Estimated by a model fitted to DFT

With surrogate HSE06, we obtain for the Mnᵢ-Mnᵢ associate in sinoite (Si₂N₂O) an association energy (isolated defects minus complex) for Mnᵢ⁺² + Mnᵢ⁺² ⇌ (Mnᵢ-Mnᵢ)⁺⁴ of -1.57 eV.
With ML-predicted HSE06, we obtain for the Sc_Ga-Be_Ga associate in β-Ga₂O₃ (C2/m) an association energy (isolated defects minus complex) for neutral pair from neutral constituents of 0.09 eV.
Calculations on the Ta_La-Cl_O associate in hexagonal La₂O₃ with ML-estimated HSE06 yield an association energy (isolated defects minus complex) for Cl_O⁻¹ + Ta_La⁻² ⇌ (Cl_O-Ta_La)⁻³ of 1.06 eV.
Calculations on Ge on In's site next to interstitial C in bixbyite In2O3 (Ia-3) with ML-HSE06 yield an association energy (isolated defects minus complex) for Ge_In⁺¹ + Cᵢ⁺⁴ ⇌ (Ge_In-Cᵢ)⁺⁵ of -0.83 eV.
With estimated HSE06, we obtain for the V_Si-K_Si associate in zircon (ZrSiO₄) an association energy (isolated defects minus complex) for neutral pair from neutral constituents of 3.02 eV.
With ML-HSE06, we obtain for the Clᵢ-Ta_Zn associate in zinc-blende ZnTe an association energy (isolated defects minus complex) for Ta_Zn⁺¹ + Clᵢ⁺¹ ⇌ (Ta_Zn-Clᵢ)⁺² of 0.04 eV.
With ML-predicted HSE06, we obtain for Sb on Y's site next to Ta on Y's site in cubic Y2O3 (Ia-3) an association energy (isolated defects minus complex) for Sb_Y⁻² + Ta_Y⁻¹ ⇌ (Sb_Y-Ta_Y)⁻³ of 0.89 eV.
With ML-HSE06, we obtain for the Beᵢ-Li_Ti associate in anatase (TiO₂) an association energy (isolated defects minus complex) for Fermi level in the middle of the gap of 1.12 eV.
Calculations on the Sr_B-Mg_B associate in h-BN with ML-predicted HSE06 yield an association energy (isolated defects minus complex) for Fermi level in the middle of the gap of 0.81 eV.
Calculations on Ga on As's site next to Mg on Ga's site in zinc-blende GaAs (F-43m) with surrogate HSE06 yield an association energy (isolated defects minus complex) for Ga_As⁺¹ + Mg_Ga⁻¹ ⇌ (Ga_As-Mg_Ga)⁰ of 0.71 eV.
With ML-predicted HSE06, we obtain for the Kᵢ-Mg_Al associate in rhombohedral LaAlO₃ an association energy (isolated defects minus complex) for Fermi level in the middle of the gap of 0.31 eV.
Calculations on the Niᵢ-Si_Ge associate in diamond-cubic Ge with ML-predicted HSE06 yield an association energy (isolated defects minus complex) for Fermi level at the conduction band minimum of 0.1 eV.
Calculations on Be on In's site next to Y on In's site in InGaZnO4 (P2/m) (an ordered alloy) with ML-estimated HSE06 yield an association energy (isolated defects minus complex) for Be_In⁻¹ + Y_In⁰ ⇌ (Be_In-Y_In)⁻¹ of 0.2 eV.
Calculations on the Sb_Sn-Ca_Sn associate in cassiterite (SnO₂) with ML-HSE06 yield an association energy (isolated defects minus complex) for Ca_Sn⁻² + Sb_Sn⁺¹ ⇌ (Ca_Sn-Sb_Sn)⁻¹ of 1.01 eV.
Calculations on the K_Si-F_O associate in tetragonal HfSiO₄ (I4₁/amd) with estimated HSE06 yield an association energy (isolated defects minus complex) for neutral pair from neutral constituents of 6.89 eV.
With surrogate HSE06, we obtain for the Crᵢ-In_Ti associate in tetragonal SrTiO₃ an association energy (isolated defects minus complex) for In_Ti⁻¹ + Crᵢ⁺¹ ⇌ (In_Ti-Crᵢ)⁰ of 0.08 eV.
Calculations on Ba on Ga's site next to Cl on As's site in CuAu-I ordered InGaAs2 (P-4m2) (an ordered alloy) with ML-predicted HSE06 yield an association energy (isolated defects minus complex) for Ba_Ga⁻¹ + Cl_As⁺² ⇌ (Ba_Ga-Cl_As)⁺¹ of 1.33 eV.
With ML-HSE06, we obtain for La on Sn's site next to N on O's site in alpha-SnO (P4/nmm) an association energy (isolated defects minus complex) for Fermi level at the valence band maximum of 0.36 eV.
With ML-HSE06, we obtain for Be on W's site next to F on Se's site in 2H-WSe2 (P63/mmc) an association energy (isolated defects minus complex) for Be_W⁻³ + F_Se⁰ ⇌ (Be_W-F_Se)⁻³ of 1.95 eV.
With ML-estimated HSE06, we obtain for the Feᵢ-Mo_Zn associate in zinc-blende ZnS an association energy (isolated defects minus complex) for Mo_Zn⁺² + Feᵢ⁺¹ ⇌ (Mo_Zn-Feᵢ)⁺³ of -0.87 eV.
Calculations on the Si_N-Al_Ga associate in wurtzite GaN with surrogate HSE06 yield an association energy (isolated defects minus complex) for Al_Ga⁰ + Si_N⁺⁵ ⇌ (Al_Ga-Si_N)⁺⁵ of 0.46 eV.
With estimated HSE06, we obtain for As on Hf's site next to O on Zr's site in HfZrO4 (Pc) (an ordered alloy) an association energy (isolated defects minus complex) for As_Hf⁺¹ + O_Zr⁺¹ ⇌ (As_Hf-O_Zr)⁺² of 0.62 eV.
With ML-estimated HSE06, we obtain for the V_O-Ag_Si associate in α-quartz SiO₂ an association energy (isolated defects minus complex) for Ag_Si⁻¹ + V_O⁰ ⇌ (Ag_Si-V_O)⁻¹ of 5.12 eV.
With surrogate HSE06, we obtain for the V_Ga-C_Ga associate in zinc-blende GaSb (F4̄3m) an association energy (isolated defects minus complex) for Fermi level at the valence band maximum of 0.52 eV.
With estimated HSE06, we obtain for the Niᵢ-Zn_Al associate in α-Al₂O₃ (R3̄c) an association energy (isolated defects minus complex) for Fermi level in the middle of the gap of 0.76 eV.
With ML-predicted HSE06, we obtain for the Cᵢ-O_C associate in diamond (C) an association energy (isolated defects minus complex) for O_C⁺¹ + Cᵢ⁰ ⇌ (O_C-Cᵢ)⁺¹ of 4.61 eV.
Calculations on the Si_O-Li_Ge associate in rutile GeO₂ with ML-predicted HSE06 yield an association energy (isolated defects minus complex) for neutral pair from neutral constituents of 6.63 eV.
With ML-HSE06, we obtain for the V_O-Re_Sc associate in cubic Sc₂O₃ an association energy (isolated defects minus complex) for Re_Sc⁺¹ + V_O⁺¹ ⇌ (Re_Sc-V_O)⁺² of 0.2 eV.
Calculations on the Cᵢ-Pd_Si associate in diamond cubic Si with ML-HSE06 yield an association energy (isolated defects minus complex) for Fermi level at the valence band maximum of 1.04 eV.
With estimated HSE06, we obtain for La on Hf's site next to Mn on Hf's site in monoclinic HfO2 (P21/c) an association energy (isolated defects minus complex) for Fermi level at the conduction band minimum of -0.33 eV.
With ML-estimated HSE06, we obtain for the C_N-C_Al associate in wurtzite AlN (P6₃mc) an association energy (isolated defects minus complex) for Fermi level at the conduction band minimum of 0.4 eV.
Calculations on the Si_C-In_C associate in 4H-SiC (P6₃mc) with estimated HSE06 yield an association energy (isolated defects minus complex) for In_C⁰ + Si_C⁰ ⇌ (In_C-Si_C)⁰ of 0.31 eV.